In place of calculations or measurements, all entries below give a machine-learned model's estimate of what the named method would yield. Some random noise has been added.

We consider the Cr(110)/VC(001) (rock salt structure) interface after the addition of an amount of P equivalent to 0.67 ML (remark: not checked against measurements), for which the ML-r2SCAN relaxed work of separation is about 1.0 J/m2.
For the Ta interstitial and the C_i defect side by side in SiGe, the ML-HSE06 binding energy (neutral pair relative to its separate neutral parts, positive if bound) is 1.8 eV.
If you need the segregation energy (minimum dopant energy over interface sites minus its energy within the semiconductor) for the B_Si substitutional defect at the interface that SiGe(110) forms with NbPt2 (relaxed from COD 1523673) (remark: an idealized interface), ML-r2SCAN gives about -0.7 eV.
This section concerns monoclinic ZrO2 containing Co on the Zr sublattice and an interstitial Na atom as nearest neighbours, whose neutral complex binding energy in ML-HSE06 is 4.9 eV.
The ML-r2SCAN segregation energy (best interface site versus semiconductor bulk, negative values favour pile-up) for a single Sn atom replacing Si at the buried interface of NbSi2-covered SiGe(001) (remark: an idealized interface) is about -0.19 eV.
For the dopant segregation energy (positive if the dopant prefers the semiconductor interior to every interface site) of an interface between Hf3Si2 and Si(001) containing an interstitial Fe atom (remark: an idealized interface), ML-r2SCAN yields -2.3 eV.
Q: What is the ML-HSE06 defect-defect binding energy for an interstitial Pt atom immediately neighbouring Mg substituting for Ge in SiGe (remark: all defects neutral)? A: 3.8 eV.
If ML-HSE06 is used for the Ga-on-Sr substitution immediately neighbouring the Al interstitial in tetragonal SrTiO3, the resulting defect-pair binding energy (all species neutral, positive for attraction) is 4.0 eV.
ML-r2SCAN | the V3Ge/SiGe(001) interface with one Al atom in an interstitial position (remark: an idealized interface) | segregation energy per dopant atom | about -2.94 eV
Note that the ML-HSE06 trap binding energy (last interstitial only, all species neutral, positive if trapped) for O at an interstitial site held at the vacancy-dopant cluster S2V in silicon is 2.52 eV.
The interstitial-to-cluster binding energy for the defect in Si (Fd-3m) made by adding a single S interstitial to a vacant site bordered by one Se in substitutional positions (remark: all defects neutral), according to ML-HSE06, is 4.7 eV.
